Estimates, from a fitted model

# ML-estimated bandgap [electronvolts]
Ba4Y2ZnGeO6, 1.90
FeGe2S4 (Cc), 1.38
Cs2La2Ti3O10 (I4/mmm), 3.47
CsRbSe, 3.07
Cs3LiTbVS6, 1.77
CsBaSnO3F, 4.15
KB5CoO9, 3.62
Mo0.2W0.8S2, 2.08
BaNaN, 0.98
ZrS1.7Te0.3, 1.01
CaSrHgN2, 1.47
C2TeO2, 2.86
Ba2MnTcO6, 0.85
CaLi2As2O7, 5.24
Ge0.5Sn0.5S, 1.37
SrCaZr2N4 (P4mm), 1.81